# A fitted model's guesses for materials that may not exist (not simulated directly)

compound & space group & system & method & remark & result \\
\hline
AsLa$_{4}$O$_{16}$P$_{3}$ & P$\bar{3}$, #147 & - & ML-r2SCAN, quasi-harmonic to first order & - & r2SCAN-calculated average linear thermal expansivity at T = 300 K 9 ×10⁻⁶ K⁻¹ \\
O$_{8}$P$_{2}$PaV & P$\bar{3}$m1, #164 & - & ML-r2SCAN+U and HSE06 & - & high-frequency dielectric constant ε$_{∞}$ 3.5 \\
amorphous Si52Mg30Al18 oxide & - & - & ML-DFT (r2SCAN) & a learned potential made the glass & predicted gap with tail states 4.3 eV \\
Au$_{15}$Pt$_{4}$Sr$_{4}$Zn$_{15}$ & P$\bar{4}$m2, #115 & - & ML-DFT (r2SCAN) & - & bulk elastic modulus 102 GPa \\
R$\bar{3}$m RbErO$_{2}$(0001)/R$\bar{3}$m Sr$_{2}$NBr(10$\bar{1}$4) junction & - & - & ML-r2SCAN+rVV10 & this method failed a lab check & ideal work of separation (W$_{sep}$) 0.2 J m⁻² \\
NaSr2SbO & P4/mmm & - & ML-hybrid DFT (HSE06) & - & predicted energy gap 1.0 eV \\
Cd2SnSiP4 & I-4 & Al on Sn's site & ML-r2SCAN with HSE06 band edges & further charges may be stable & (+/0) defect level above the top of the valence band 0.0 eV \\
glassy In$_{0.71}$Ga$_{0.19}$Sn$_{0.1}$O$_{1.55}$ & - & - & ML-r2SCAN+rVV10 & a learned potential made the glass & material density 6.6 g cm⁻³ \\
VO(PO4) & P4/nmm & (001) surface & ML-DFT (r2SCAN) & - & IP 8.2 eV \\
film of Fm$\bar{3}$m BaSe(100) on P6$_{3}$mc CdSe(11$\bar{2}$0) & - & - & ML-r2SCAN+rVV10 with HSE06 band edges & - & barrier height for holes going from BaSe to CdSe -0.2 eV \\
glassy HfTiZrO$_{x}$N$_{y}$ (Hf:Ti:Zr = 73:15:12, O:N = 50:50) & - & - & ML-r2SCAN+rVV10 & a learned potential made the glass & ΔE$_{f}$ -2.7 eV atom⁻¹ \\
C$_{6}$PbSi$_{2}$Ti$_{9}$ & R3m, #160 & neutral missing Ti atom (v$_\text{Ti}$), titanium-rich environment & ML-DFT (r2SCAN) & - & ΔE$_{f}$ 3.9 eV \\
glassy Sn$_{0.24}$As$_{0.17}$Te$_{0.59}$ & - & - & ML-r2SCAN+rVV10 & a learned potential made the glass & material density 5.8 g cm⁻³ \\
FeNi$_{2}$O$_{5}$Rh & Imm2, #44 & temperature: 300 K & ML-r2SCAN+U & - & isotopically pure lattice thermal conductivity 31 W m-1 K-1 \\
MgPt$_{7}$Y$_{2}$ & Cm, #8 & - & ML-DFT (r2SCAN) & - & E$_{f}$ -1.0 eV atom⁻¹ \\
LaAgP2S6 & P-31c & - & ML-hybrid DFT (HSE06) & - & predicted energy gap 3.2 eV \\
Ir$_{9}$S$_{24}$Sc$_{7}$ & C2/m, #12 & - & ML-r2SCAN+rVV10 & - & direction-averaged phonon thermal conductivity of the isotopically pure crystal at 300 K from the Boltzmann transport equation with r2SCAN 8 W m-1 K-1 \\
Dy$_{6}$Ge$_{7}$InLa$_{14}$S$_{39}$ & P2/m, #10 & - & ML-GW (G0W0 from HSE06) & 4f levels left out & predicted energy gap 1.1 eV \\
glassy In$_{0.19}$Ge$_{0.18}$Te$_{0.23}$S$_{0.4}$ & - & - & ML-r2SCAN+rVV10 & a learned potential made the glass & ΔE$_{f}$ -0.3 eV atom⁻¹ \\
GeSc$_{3}$ & I$\bar{4}$, #82 & - & ML-DFT-PBEsol & - & bulk elastic modulus 75 GPa \\
Rb$_{3}$S$_{4}$Ta & Cm, #8 & neutral missing S atom (v$_\text{S}$), sulfur-rich environment & ML-DFT (r2SCAN) & - & ΔE$_{f}$ 4.0 eV \\
glassy Ga$_{0.88}$N$_{0.12}$ (mass density 2.586 g cm⁻³) & - & - & ML-r2SCAN+rVV10 & a learned potential made the glass & ΔE$_{f}$ 0.1 eV atom⁻¹ \\
GeS2 & P21/c & interstitial H, in the growth that favours it most & ML-r2SCAN+rVV10 with HSE06 band edges & further charges may be stable & midgap formation energy 1.3 eV \\
Cd$_{4}$Fe$_{6}$Te$_{13}$ & I$\bar{4}$3m, #217 & - & ML-r2SCANh & - & E$_{f}$ -0.2 eV atom⁻¹ \\
fcc As & - & dilute limit of Ir doping & ML-DFT (r2SCAN) & - & ΔH$_{sol}$ (elemental solute reference) -0.4 eV \\
MnNiO$_{7}$V$_{2}$ & C2, #5 & Ni vacancy migration, ion charge: 3, path: the easiest & ML-r2SCAN on a learned potential's paths & - & diffusion barrier 1.2 eV \\
BaKO$_{6}$ScW(112) surface & P4$_{2}$/mmc, #131 & - & ML-DFT (r2SCAN) & - & r2SCAN-calculated adsorption energy E$_{ads}$ for H$_{2}$O -1.1 eV \\
Hf$_{2}$O$_{6}$Ti & P2$_{1}$/c, #14 & - & ML-r2SCAN+rVV10 & - & bulk elastic modulus 186 GPa \\
amorphous Si45Al40Mg15 oxide & - & - & an ML model of a learned potential & - & mass density ρ$_{m}$ 2.5 g cm⁻³ \\
Li2TaNi & F-43m & - & ML-DFT (r2SCAN) & - & predicted energy gap 0.0 eV \\
K$_{2}$NaO$_{4}$Ta & R$\bar{3}$, #148 & - & ML-PBE0 & - & static relative permittivity 7 \\
amorphous Mg50Al27As23 oxide & - & - & ML-hybrid DFT (HSE06) & a learned potential made the glass & predicted gap with tail states 4.7 eV \\